Surrogate-model predictions

zinc-blende InP, Sc_In substitutional defect and the Sb_In substitutional defect on neighbouring sites by ML-estimated HSE06 => binding energy (positive if they attract) (Sb_In(+2) + Sc_In(0) → Sb_In–Sc_In(+2)) 0.02 eV
α-quartz SiO2, H interstitial as a nearest neighbour of a single C interstitial by surrogate HSE06 (remark: shallow levels aren't counted) => E(0/-1) − E_VBM 4.53 eV
wurtzite AlN, Se_N-Si_Al pair by ML-HSE06 (remark: shallow levels aren't counted) => thermodynamic +2/+1 level above the valence band 4.23 eV
β-Ga2O3, Fe on Ga's site next to Si on O's site by ML-estimated HSE06 => binding energy when E_F lies at the host's own trapped hole's level 0.37 eV
Ge-I, Mn on Ge's site next to interstitial Li by estimated HSE06 (remark: shallow levels aren't counted) => transition level for +1/0 relative to the VBM 0.24 eV
bixbyite In2O3, C interstitial paired with an O_i interstitial by surrogate HSE06 (remark: shallow levels aren't counted) => transition level below conduction band (+2/0) 0.19 eV
diamond cubic Si in Fd-3m, Fe_i defect adjacent to the Mn interstitial by estimated HSE06 => binding energy for Fe_i(+1) + Mn_i(+1) → Fe_i–Mn_i(+2) 0.24 eV
garnet Y3Al5O12, interstitial Ta atoms, q = +3 by ML-r2SCAN => migration barrier 1.46 eV
Ni in Fm-3m, Sb on the Ni site paired with a Ni vacancy, fcc by estimated r2SCAN => migration barrier 1.31 eV
wurtzite BeO, Zn occupying one Be site next to Te occupying one O site by estimated HSE06 => energy lowering upon pairing, Te_O(+2) + Zn_Be(+1) → Te_O–Zn_Be(+3) 0.56 eV
zinc-blende GaP in F-43m, complex of a Cu_Ga substitution and Ni on the Ga site by ML-estimated HSE06 => binding energy at E_F = the valence band's top 0.3 eV
monoclinic HfO2 in P21/c, complex of the Be-on-Hf substitution and H at an interstitial site at nearest-neighbour separation by ML-predicted HSE06 (remark: shallow levels aren't counted) => ε(-1/-3) above the valence band maximum 4.82 eV
SiC in F-43m, Si-site Au with an adjacent Si vacancy [+1], 3C by ML-estimated r2SCAN => migration barrier 4.65 eV
Cu2O, interstitially diffusing W carrying total charge +1, cuprite by ML-HSE06 => migration barrier 1.01 eV
C-type Y2O3, Ti on the Y site beside substitutional Ta on the Y sublattice by ML-predicted HSE06 => binding energy (positive if they attract) (Ta_Y(0) + Ti_Y(-1) → Ta_Y–Ti_Y(-1)) 0.42 eV
InGaZnO4 in P2/m, nearest-neighbour pair of Fe on the Ga sublattice and K occupying one Zn site, an ordered alloy by ML-predicted HSE06 => energy lowering upon pairing, Fe_Ga(0) + K_Zn(-1) → Fe_Ga–K_Zn(-1) 0.04 eV
wurtzite GaN, nearest-neighbor pair of the Ga vacancy and a Li_Ga substitution by estimated HSE06 => energy gain upon Li_Ga(-2) + v_Ga(-1) → Li_Ga–v_Ga(-3) -0.49 eV
zinc-blende ZnTe, Mo substituting Zn and migrating via a Zn vacancy in the -3 charge state by ML-estimated r2SCAN => hopping barrier for long-range diffusion 1.47 eV
rutile GeO2 in P42/mnm, nearest-neighbor pair of Sr at a Ge site and Sb at a Ge site by ML-predicted HSE06 (remark: shallow levels aren't counted) => (+2/+1) level measured from the valence band maximum 0.15 eV
CaF2, mobile interstitial Au with charge +2, fluorite-type by estimated HSE06 => activation energy for migration 1.89 eV
monoclinic ZrO2 in P21/c, complex of the Sn-on-Zr substitution and a single Ta atom replacing Zr at nearest-neighbour separation by ML-HSE06 (remark: shallow levels aren't counted) => +1/-1 thermodynamic level (from VBM) 4 eV
zinc-blende ZnSe, +2 state of Ti_int by estimated r2SCAN => hopping barrier for long-range diffusion 1.21 eV
β-Si3N4, As on N's site next to C on Si's site by ML-predicted HSE06 (remark: shallow levels aren't counted) => energy of the -1/-2 transition above the valence band top 4.06 eV
WSe2 in P63/mmc, Pd migration by the interstitial mechanism, bulk 2H, charge +2 by ML-r2SCAN => migration barrier 0.96 eV